Estimates, from a fitted model

Table. ML-estimated band gap [eV].
MnO₀.₉₇S₀.₀₃ = 3.73
AlGaSe₄Tl₂ = 1.72
CsCdCO3F = 4.98
CClSb (R3̄m, no. 166) = 2.53
Ge₂KRb₂S₇Y = 3.01
Na₄S₅Sm₂ = 2.97
GeK₅NbSe₇ = 1.99
AsGe₄Rb₇S₁₃ = 2.68
Tl0.05K0.95Bi3Se5 = 0.51
As₂DySe₈Tl₃ = 1.26
LaO₂ScSe = 3.14
Ag1.92Cu0.08HgSiTe4 (I-42m) = 0.79
Zn₀.₈₄Ba₀.₁₆O = 3.32
Ba₃Al₂S₅.₄O₀.₆ (C2/c, no. 15) = 3.86
Rb2AgBi0.51Sb0.49Br6 = 2.10
AgSe₂Sm (R3̄m, no. 166) = 1.64
Cr₂Cu₇InSe₇ = 0.73
O₅SbV = 2.65
Ca₀.₁Ge₀.₉S (Pnma, no. 62) = 1.66
Si0.95Ge0.05C = 2.82
Sn₀.₉₆Cu₀.₀₄S₂ (P3̄m1, no. 164) = 1.93
InKO₈S₃ = 4.57
CsSn₀.₄₈Ge₀.₅₂Br₃ = 1.99
Ba2NaCu3Te5 = 0.33